{"formula": "NaScGeS4", "sg": "C2/m", "xc": "ML-r2SCAN+rVV10", "mean electron effective mass [electron masses]": 1.0}
{"formula": "Sc4Zr3Ta4C8", "sg": "C2/m", "case": "(201) surface", "xc": "ML-DFT-r2SCAN", "surface energy [J/m²]": 2.1}
{"formula": "Au3Mo on amorphous Al2O3", "xc": "ML-DFT-r2SCAN", "remark": "a learned potential made the glass; this method failed a lab check", "effective work function [eV]": 4.7}
{"formula": "AgGeTe3", "sg": "Cc", "case": "(221) surface", "xc": "ML-r2SCAN+rVV10", "surface energy [J/m²]": 0.4}
{"formula": "junction between InAs1−xSbx (x = 0.125) and Zn0.3125Mg0.6875Se0.3125Te0.6875 (substrate: GaSb(001))", "xc": "ML-HSE06+SOC", "remark": "this method failed a lab check", "electron barrier from the first layer into the second [eV]": 1.4}
{"formula": "junction between InAs1−xSbx (x = 0.5) and InxAl1−xSb (x = 0.8125) (substrate: In0.75Ga0.25Sb(001))", "xc": "ML-HSE06+SOC", "remark": "this method failed a lab check", "electron barrier from the first layer into the second [eV]": 0.6}
{"formula": "Cr3Fe14Ru2W2", "sg": "I-4m2", "xc": "ML-DFT-r2SCAN", "formation energy [eV per atom]": 0.1}
{"formula": "Pna21 ZnCl2(100) on I-42d AgInSe2(101)", "xc": "ML-r2SCAN+rVV10 with HSE06 band edges", "valence offset (film less substrate) [eV]": -2.3}
{"formula": "BePO2N", "sg": "Cm", "xc": "ML-DFT-r2SCAN", "electronic permittivity": 3.1}
{"formula": "F-43m BP(110) on P4mm BaTiO3(100)", "xc": "ML-r2SCAN+rVV10 with HSE06 band edges", "valence offset (film less substrate) [eV]": 2.1}
{"formula": "junction between Si1−xGex (x = 0.5) and Al0.1875Ga0.8125As0.875P0.125 (substrate: Si0.90625Sn0.09375(110))", "xc": "ML-HSE06+SOC", "remark": "this method failed a lab check", "hole barrier from the first layer into the second [eV]": 0.3}
{"formula": "Zr3In7", "sg": "C2/m", "xc": "ML-DFT-r2SCAN", "formation energy [eV per atom]": -0.3}
{"formula": "ScZrN2", "sg": "P63/mmc", "case": "neutral N vacancy, N-rich", "xc": "ML-DFT-r2SCAN", "formation energy [eV]": 4.0}
{"formula": "amorphous Ge48Sb9Se26Te17", "xc": "ML-r2SCAN+rVV10", "remark": "a learned potential made the glass", "formation energy [eV/atom]": 0.0}
{"formula": "Sr7Zr(BO3)6", "sg": "R-3", "case": "C on O's site", "xc": "ML-r2SCAN with HSE06 band edges", "remark": "further charges may be stable", "transition level above valence band (0/-1) [eV]": 3.0}
{"formula": "a-Ni58Si23Zr12Mo7", "xc": "ML-DFT-r2SCAN", "remark": "a learned potential made the glass", "formation energy [eV/atom]": -0.4}